Output of a DFT surrogate for materials that may not exist

ML SnS2/Os(10-10) by ML-r2SCAN+rVV10 with HSE06 band edges (remark: this method failed a lab check) → Schottky barrier height for electrons 0.84 eV
β-Al0.75Ga1.25O3/β-Al0.5In0.25Ga1.25O3 on β-Ga2O3(−201) by an ML model of a dielectric-dependent hybrid + spin-orbit coupling (remark: this method failed a lab check) → VBO (β-Al0.75Ga1.25O3 relative to β-Al0.5In0.25Ga1.25O3) -0.26 eV
zinc germanium phosphide (ZnGeP2) in I-42d, Si-for-P substitution (Si_P) by an ML model of the study of a defect (r2SCAN, against HSE06's band edges) (remark: further charges may be stable) → ΔEf of the defect at midgap under optimal growth conditions for its formation 1.14 eV
LaYPd6 intermetallic in P4/mmm by ML-r2SCAN → compression modulus 127 GPa
In0.375Al0.5625Ga0.0625N/AlN heterojunction, strained to ZnO (10−10) by ML-HSE06 + spin-orbit coupling (remark: this method failed a lab check) → VBO (In0.375Al0.5625Ga0.0625N relative to AlN) 0.47 eV
crystalline Hf3YC4/Al2O3 gate stack by ML-r2SCAN (remark: a learned potential made the glass; this method failed a lab check) → effective gate work function φm,eff 3.65 eV
Li2Ni3Ga intermetallic in P-3m1, (10-10) facet by ML-r2SCAN+rVV10 → E_vac − EF 3.35 eV
a-In–Sb–Se (6 at.% In, 44 at.% Sb and 50 at.% Se) by ML-r2SCAN (remark: a learned potential made the glass) → DC dielectric constant 31.8
Ca4V2O9 in P21, neutral V vacancy, V-rich by ML-r2SCAN → defect formation energy 12.17 eV
Fr2ZnIn3AgSe5 in C2/m, (40-3) surface by ML-r2SCAN+rVV10 → IP 4.27 eV
amorphous SiO2/HfO2 with an oxide layer of 50% Lu and 50% Sr by ML-r2SCAN (remark: a learned potential made the glass; this method failed a lab check; the HfO2 is largely crystalline) → ΔVth -0.751 V
monolayer PdS2 on PtTe by ML-r2SCAN+rVV10 with HSE06 band edges (remark: this method failed a lab check) → Schottky barrier height for electrons 0.83 eV
BiAsN2S in R3m, (10-11) surface by ML-r2SCAN+rVV10 → surface formation energy 0.63 J m-2
Ta3Se4 in P63/m, (10-10) surface by ML-r2SCAN → surface formation energy 0.63 J m-2
pyrite-type PdSb2(110) on top of bcc W(110) by ML-r2SCAN+rVV10 (remark: this method failed a lab check) → separation work 3.08 J m-2
Cc Ga2Se3(010) on P-4m2 AlInP2(112) [zincblende (110)] by ML-r2SCAN+rVV10 with HSE06 band edges → VBO (Ga2Se3 relative to AlInP2) -0.22 eV